Surrogate-model predictions

estimated r²SCAN+rVV10 predicts that Mg(0001) on Mo-ended Mo3Si(110) (A15 structure) (remark: this method has passed no lab check, and failed one on pairs that react) has a W_sep of 2.62 J/m².

estimated r²SCAN+rVV10 predicts that Pt2Ge3 (100) (Pnma) on top of ThSiO4 (110) (I4_1/amd) (remark: this method failed a lab check: work of separation) has a W_sep of 0.96 J/m².

estimated r²SCAN+rVV10 gives PdCu3 (110) (Pm-3m) on top of C (100) (Fd-3m) (remark: this method failed a lab check: work of separation) a W_sep of 2.7 J/m².

estimated r²SCAN+rVV10 predicts that ZnFe2O4 (110) (Fd-3m) on top of RbO (001) (Immm) has a W_sep of 0.85 J/m².

estimated r²SCAN+rVV10 gives MgCO3 (10-14) (R-3c) on top of BaTe2 (100) (I4/mcm) a W_sep of 0.41 J/m².

estimated r²SCAN+rVV10 gives TiRu (111) (Pm-3m) on top of Re (10-11) (P6_3/mmc) a W_sep of 4.98 J/m².

estimated r²SCAN+rVV10 gives CuAl2 (101) (I4/mcm) on top of Pd2Ge (10-10) (P-62m) a W_sep of 3.01 J/m².

estimated r²SCAN+rVV10 predicts that NiAl (111) (Pm-3m) on top of BaTe2 (112) (I4/mcm) (remark: this method failed a lab check: work of separation) has a W_sep of 1.39 J/m².

estimated r²SCAN+rVV10 gives ZrTe (10-10) (P-6m2) on top of Ti2N (210) (P4_2/mnm) a W_sep of 1.74 J/m².

estimated r²SCAN+rVV10 gives LaTaO4 (001) (P2_1/c) on top of OsSb2 (110) (Pnnm) a W_sep of 0.61 J/m².

estimated r²SCAN+rVV10 predicts that Zn (0001) in contact with zabuyelite-structured Li2CO3 (001) (remark: this method failed a lab check: a work of adhesion's change between two substrates) has a W_sep of 0.28 J/m².

estimated r²SCAN+rVV10 gives CoB (210) (Pnma) on top of Sr3Ti2O7 (001) (I4/mmm) (remark: this method failed a lab check: work of separation) a W_sep of 1.6 J/m².